Estimates from a network trained on simulations for possibly hypothetical materials.

ML-r2SCAN with HSE06's shift run on amorphous La45Ta30Al25 oxide (remark: a learned potential made the glass; this method failed a lab check) finished: estimated optical band gap (Tauc) = 5.2 eV
ML-r2SCAN with HSE06's shift run on non-crystalline (SiO₂)₀.₇₃(SnO₂)₀.₂₇ (remark: a learned potential made the glass; this method failed a lab check) finished: estimated optical band gap (Tauc) = 4.4 eV